Q: What does ML-r2SCAN+rVV10 give for monoclinic C₁₃H₁₁ClO₅ [#12]?
A: The hole eff. mass is 7.6 m0.

Q: What does ML-r2SCAN+U give for triclinic Bi₂CoS₂O₁₄W₂ [#2]?
A: The hole eff. mass is 7.3 m0.